Learned estimates of DFT results (not calculations).

[ML-r²SCAN] C2FeSc2 (space group C2/m): imaginary part of the dielectric constant due to interband transitions at 1.5 eV = 16.6
[ML-r²SCAN] BaIn9Zn3 (space group C2/m): mean imaginary part of the interband dielectric function from 800 to 2500 nm = 85.5
[ML-r²SCAN] Pt3Ta5 (space group Cmmm): reflectance (λ = 550 nm) = 59.1 %
[ML-r²SCAN] MgP2Zn2 (space group P-3m1): predicted dE_g^dir/d ln V = -2.52 eV